Estimated by a model fitted to DFT

P-62m Pt2Ge (10-10) grown on Fm-3m Li2Se (110) by surrogate r2SCAN+rVV10 (remark: this method failed a lab check: work of separation) -> work of separation 1.09 J/m²
P63/mmc Tm(10-11) on R-3m KNdS2(0001) by surrogate r2SCAN+rVV10 (remark: this method failed a lab check: work of separation) -> work of separation 0.4 J/m²
Pm-3m TbHg (111) grown on Fm-3m Al (100) by surrogate r2SCAN+rVV10 -> work of separation 2.15 J/m²
P-3m1 NiTe2(0001) on I4/mcm AgAuF4(112) by surrogate r2SCAN+rVV10 (remark: this method failed a lab check: work of separation) -> work of separation 0.44 J/m²
Au(001) on HfSi(210) (FeB structure) by surrogate r2SCAN+rVV10 (remark: this method has passed no lab check, and failed one on pairs that react) -> work of separation 2.75 J/m²
Pbcn V2C(110) on P4/nmm HfSiS(001) by surrogate r2SCAN+rVV10 -> work of separation 2.43 J/m²
P-3m1 SnS2 (0001) grown on I4/mcm RbN3 (100) by surrogate r2SCAN+rVV10 -> work of separation 0.26 J/m²
R-3m NaLuS2 (10-14) grown on Cmc21 ZrGeTe4 (010) by surrogate r2SCAN+rVV10 -> work of separation 0.29 J/m²